These calculated values have been blurred a little, so none is exact.

The approximate dielectric-dependent hybrid+SOC prediction for the barrier height for electrons going from the first layer to the second layer of the LaScO₃/BaTiO₃ heterojunction, strained to LaScO₃ (001) (remark: this method failed a lab check: barrier for electrons) is about -2.91 eV.
[approximate HSE06+SOC] The barrier height for electrons going from the first layer to the second layer for the Ge/Si₀.₄₃₇₅Ge₀.₄₃₇₅Sn₀.₁₂₅ heterojunction, strained to Ge (001) is -0.06 eV.
As for ZnTe/Cd0.125Mg0.875S0.4375Te0.5625 on ZnTe(001), the barrier height for electrons going from the first layer to the second layer with approximate HSE06+SOC comes out at about -0.04 eV.
The barrier height for electrons going from the first layer to the second layer obtained with approximate HSE06+SOC for the InₓAl₁₋ₓAs (x = 0.625)/InₓGa₁₋ₓP (x = 0.9375) heterojunction, strained to In₀.₆₂₅Al₀.₃₇₅As (001) is about -0.2 eV.
The approximate HSE06+SOC result for the barrier height for electrons going from the first layer to the second layer of the AlAs₁₋ₓSbₓ (x = 0.1875)/GaAs heterojunction, strained to GaAs (110) is -0.07 eV.
In the approximate HSE06+SOC description of GaP/Al0.25Ga0.75As0.125P0.875 on GaP(001), the barrier height for electrons going from the first layer to the second layer is about -0.5 eV.
In this work, the barrier height for electrons going from the first layer to the second layer for the In₀.₂₅Ga₀.₇₅As₀.₆₂₅Sb₀.₃₇₅/GaAs₁₋ₓSbₓ (x = 0.375) heterojunction, strained to InP (001) at the approximate HSE06+SOC level is -0.1 eV.
Approximate HSE06+SOC | the ZnSe₁₋ₓTeₓ (x = 0.3125)/HgₓMg₁₋ₓS (x = 0.1875) heterojunction, strained to Hg₀.₄₃₇₅Mg₀.₅₆₂₅S (001) | barrier height for electrons going from the first layer to the second layer | -0.29 eV
Question: For the InAs₁₋ₓPₓ (x = 0.1875)/InAs₁₋ₓPₓ (x = 0.3125) heterojunction, strained to GaSb (001), what is the barrier height for electrons going from the first layer to the second layer in approximate HSE06+SOC? Answer: -0.22 eV.
The approximate HSE06+SOC result for the barrier height for electrons going from the first layer to the second layer of the AlP₁₋ₓSbₓ (x = 0.9375)/InAs₀.₁₂₅P₀.₅₆₂₅Sb₀.₃₁₂₅ heterojunction, strained to GaSb (001) is -1.21 eV.
For the barrier height for electrons going from the first layer to the second layer for the InAs/Al₀.₆₂₅Ga₀.₃₇₅As₀.₃₁₂₅Sb₀.₆₈₇₅ heterojunction, strained to Al₀.₁₂₅Ga₀.₈₇₅Sb (001), the approximate HSE06+SOC value is 1.04 eV.
According to approximate HSE06+SOC, the barrier height for electrons going from the first layer to the second layer for In0.375Al0.625As/InAs0.375P0.625 on InP(001) equals about -0.4 eV.
For a system consisting of GaAs/In0.0625Ga0.9375As0.625P0.375 on GaAs(001), the approximate HSE06+SOC barrier height for electrons going from the first layer to the second layer is about 0.23 eV.
The table lists the approximate HSE06+SOC barrier height for electrons going from the first layer to the second layer for Hg0.3125Zn0.6875S/Zn0.625Mg0.375Se on GaAs(110) as 0.87 eV.
For the barrier height for electrons going from the first layer to the second layer of the AlₓGa₁₋ₓN (x = 0.75)/GaN heterojunction, strained to GaN (0001), approximate HSE06+SOC yields -1.00 eV.
